Estimates only: a machine-learned model predicted what each named method would give, and no value below is a calculation or measurement. Some random noise has been added.

According to ML-DFT-HSE06, the E_bind (neutral defects, energy released on pairing) for interstitial C next to interstitial W in diamond-cubic Ge (Fd-3m) equals 2.5 eV.
ML-DFT-HSE06 binding energy of the complex for neutral pair from neutral constituents (positive if bound) for Hf_i–Ni_i in hafnium oxide (Pca2_1, orthorhombic): 0.36 eV.
For reference, the ML-DFT-r2SCAN best-site segregation energy (interface minus semiconductor interior) for a substitutional Mg atom in the interfacial region of Re/Si(111) (remark: an idealized interface) is about -3.1 eV.
Modelling a pair made of a zirconium-for-gallium substitution and a gold-for-gallium substitution in zinc-blende GaAs with ML-DFT-HSE06, one finds that the E_bind (neutral pair from neutral constituents, energy released on pairing) is 2.0 eV.
With ML-DFT-r2SCAN, the relaxed interfacial work of separation for W(110)/ZrO2(110) (polar orthorhombic hafnia structure) with a sheet density of 8.1e14 N atoms per cm² between film and substrate (remark: not checked against measurements) is 0.8 J/m².
Here the stepwise interstitial binding energy for the B interstitial held at a dopant-vacancy complex of composition BeV in α-Ge (remark: all defects neutral) is given by ML-DFT-HSE06 as 5.3 eV.
For the relaxed work of separation (impurity left on the energetically preferred surface) of Ir(111) on Al-terminated Ti3AlC2(0001) (312 MAX type) with 2/3 ML of N trapped beneath the film (remark: not checked against measurements), ML-DFT-r2SCAN yields 3.8 J/m².
Using ML-r2SCAN+rVV10, we find that the relaxed adhesion energy (work per area to split the interface, minimized over which surface keeps the impurity) for RuAl(110) on ScB2(10-11) (aluminium diboride type) with a sheet density of 2.4e14 F atoms per cm² where the two meet (remark: this method has passed no lab check, and failed one on pairs that react) is 2.4 J/m².
Evaluating the Eb for neutral defects (> 0 is attractive) for a substitutional Ru atom next to an interstitial W atom (Ru_Ge–Wᵢ) in Ge with ML-DFT-HSE06 gives about 1.66 eV.
In the case of Ba on Ge's site next to interstitial Sc in zinc-blende SiGe (F-43m, an ordered alloy), the association energy for neutral pair from neutral constituents (positive means attraction) from ML-DFT-HSE06 is 3.1 eV.
The entry for one B atom in an interstitial position at the interface of a-SiO1.22N0.52 on Si(001) (remark: an idealized interface; a learned potential made the glass) records the ML-DFT-r2SCAN best-site segregation energy as about -2.8 eV.
